Note: every value here is a machine-learned estimate of the named method's result; none was calculated or measured. Some random noise has been added.

Note on a defect pair in polar orthorhombic HfO2 with H at a site normally held by O next to F substituting for O: binding energy (separated minus paired, all defects neutral) with ML-HSE06 is 2.9 eV.
Evaluating the pair binding energy for one H atom in an interstitial position paired with substitutional W on the Cu site at nearest-neighbour distance in Cu2O (remark: all defects neutral) with ML-HSE06 gives about 2.01 eV.
In the ML-HSE06 description of the first-neighbour pair formed by a substitutional Sn atom and substitutional Te in Si (Fd-3m) (remark: all defects neutral), the defect-defect binding energy is 1.19 eV.
The short answer is that the ML-r2SCAN interface segregation energy for P on a host lattice site in the interfacial region of Gd3Si5/Ge(110) (remark: an idealized interface) is -1.0 eV.
Result for the 1NN complex of Mn at an interstitial site with B substituting for Ge in Ge, ML-HSE06 level, binding energy (drop in energy from two distant neutral defects to one neutral pair): 1.65 eV.
